These calculated values have been blurred a little, so none is exact

Formula & Space group & System & Theory & Remark & Result \\
\hline
HfO2 & Pca21 & Mg atom occupying a Hf site paired with a missing O atom & approximate HSE06 & - & -1/-2 transition level relative to the CBM (downward) 1.02 eV \\
Al2O3 & C2/m & Mn migration by the interstitial mechanism, θ-phase, charge 0, unpaired electrons: 3 & approximate HSE06 & - & migration barrier (along [0 1 0]) 0.46 eV \\
crystalline InGaZnO4, with Ga and Zn ordered in rows & - & tin at a gallium site next to a missing oxygen atom & approximate HSE06 & - & binding energy when E_F lies at the valence band's top -1.66 eV \\
monoclinic ZrO2 & P21/c & strontium in place of one zirconium atom beside carbon replacing an oxygen atom & approximate HSE06 & - & 0/-1 level relative to the VBM 3 eV \\
beta-Ga2O3 & - & nearest-neighbour configuration of C occupying one O site and Hf occupying one Ga site & approximate HSE06 & - & +1/-1 thermodynamic level (from VBM) 2.95 eV \\
4H-SiC & P63mc & N substituting for C directly beside the F_i defect & approximate HSE06 & - & binding energy when E_F lies at mid-gap 0.83 eV \\
GeO2 & P3121 & migration of interstitial tantalum, α-quartz, charge +2, unpaired electrons: 1 & approximate r2SCAN & In r2SCAN a form with the displaced host atom further from the guest, or the host further rearranged, lies up to 0.3 eV below the lowest compact form & kinetic barrier to long-range diffusion (along [0 0 1]) 0.98 eV \\
GaN & P63mc & interstitial germanium diffusion, wurtzite, charge +2 & approximate r2SCAN & - & migration barrier (within the (0 0 1) plane) 0.64 eV \\
HfZrO4 & Pc & complex of Mg in place of one Hf atom and W substituting for Hf, an ordered alloy & approximate HSE06 & the host may rearrange around Mg_Hf–W_Hf(+3); the host may rearrange around Mg_Hf–W_Hf(+2) & E(+3/+2) − E_VBM 0.39 eV \\
diamond cubic Si & - & Au on Si's site next to interstitial O & approximate HSE06 & - & equilibrium binding energy at the valence band's top 0.29 eV \\